Estimated by a model fitted to DFT

{"compound": "monoclinic HfO2", "space_group": "P21/c", "system": "Mn interstitial directly beside a single Li interstitial", "method": "ML-predicted HSE06", "charge-neutral pair binding energy [eV]": 1.53}